Within ML-r²SCAN, amorphous C46B41Sn13 oxide (remark: a learned potential made the glass) is found to have a static dielectric constant of 5.2.
TeO2(100) covered by Pb(111) was studied in ML-r2SCAN+rVV10 with HSE06 band edges, where its electron barrier equals 1.6 eV.
Within ML-r2SCAN+rVV10, ML ZrS2 supported on HfN(100) is found to have a unrelaxed work of separation of 2.2 J/m².
melt-quenched amorphous Mg0.53Al0.47O0.643N0.394 was studied in ML-r2SCAN+rVV10 (remark: a learned potential made the glass), where its density equals 2.9 g/cm³.
Ge4Sb2Si3Te10Zn11(001) [I-4m2, no. 119] was studied in ML-r2SCAN+rVV10, where its work function equals 4.4 eV.
BrCdFRb(010) [C2/c, no. 15] was studied in ML-r2SCAN+rVV10, where its surface energy equals 0.2 J/m2.
Au3Ba6Sn [P21/m, no. 11] was studied in ML-r²SCAN, where its phonon-limited resistivity at 300 K equals 207 μΩ cm.
R-3m Sb(0001) deposited on R-3m Sb2Te2Se(0001) was studied in ML-r2SCAN+rVV10 (remark: this method failed a lab check), where its work of separation equals 0.3 J/m².
the Al0.75In0.25As–AlP heterointerface, coherently strained to (001)-oriented GaAs was studied in ML-HSE06+SOC (remark: this method failed a lab check), where its electron barrier from the first layer into the second equals -0.5 eV.
Within ML-r2SCAN+U, Ba2F13Pb2W [Pnma, no. 62] is found to have a hole mass of 24 m_e.
bilayer VCl2 was studied in ML-r2SCAN+rVV10 (remark: this method failed a lab check), where its work of separation equals 0.20 J/m².
monolayer HfSe2 on NiTe2 was studied in ML-r2SCAN+rVV10, where its unrelaxed work of separation equals 0.3 J/m².
Within ML-r2SCAN+rVV10, melt-quenched amorphous 67.9SiO2·23.5Y2O3·8.6TiO2 (remark: a learned potential made the glass) is found to have a formation energy of -3.3 eV/atom.
NiPdSb2Si4 [R-3m, no. 166] was studied in ML-r2SCAN+rVV10, where its predicted band gap equals 0.0 eV.
Within ML-r2SCAN+rVV10, the (001) surface of Ba2Sr4Al3SbP6 [C2] is found to have a surface energy of 0.8 J/m2.
Within ML-r2SCAN+U, Mg3O6W [Pa-3, no. 205] (remark: without LO-TO splitting) is found to have a top optical phonon of 864 cm-1.
KNa2TlCl4 [P2/m] was studied in ML-HSE06, where its predicted band gap equals 4.5 eV.
Sr3La4Ti7Ga3Rh9 [P-62m] was studied in ML-r²SCAN, where its energy of formation equals -0.6 eV/atom.
Na2AlZn2In2CuTe6 [P1] was studied in ML-r²SCAN, where its electronic permittivity by r2SCAN equals 9.
Within ML-r2SCAN with HSE06 band edges, BAs(110) contacted by Mo3Os (remark: this method failed a lab check) is found to have an electron barrier of 1.3 eV.
Within ML-r²SCAN, O3Rb2Zn2 [R-3m, no. 166] is found to have an electronic permittivity of 3.5.
Within ML-r2SCAN with HSE06 band edges, a hydrogen interstitial defect (H_i) in orthorhombic aluminum molybdate (remark: further charges may be stable) is found to have a transition level above valence band (+1/0) of 3.8 eV.
Within ML-HSE06, LaO6SbTi [P312, no. 149] is found to have a predicted band gap of 4.6 eV.
Within ML-r²SCAN, a dilute Ga solute in Al [Fm-3m] is found to have a heat of solution from its element of 0.3 eV.